Estimates, from a fitted model

Each compound, then its ML-estimated volume modulus [GPa]
InCeO3 = 155
ZnBr2O6 = 20.8
NH4P4O6Br = 18.3
RuBa = 29.7
trigonal Tb8Se7 [P-3m1, no. 164] = 77
CrSbCl6 = 15.0
HfB6Se4 = 66
Ba2GeO4 = 74
Sn0.3Pd0.7 = 145
In3Ge2F17 = 25.1
CrSrO2Br = 65
Ru3Ga7 = 155
V4ZnAlO8 = 195
Li2SbO3 = 79
AgCo2Te2 = 47.7
NdIrTe3 = 69
KRu4Sb12 = 94
Sr2NiAs2O8 = 83
Al2Mg6BaSi5 = 56
tetragonal RbSe3 [I4/mcm, no. 140] = 14.1
monoclinic In4CaO7 [C2/c, no. 15] = 149
CsInCr4O8 = 151
PbInClO2 = 55
BaLu2O4 = 125
HoW2Ni2 = 179
Ag6Ni2CNO5 = 86
monoclinic La2Si4N6C [P2_1/c, no. 14] = 155
PtOs2 = 361
Li0.2Na0.8CdZn2F7 = 75
CoAsO4 = 61
GaDy3C = 87
Nd0.7Y0.3VO4 = 118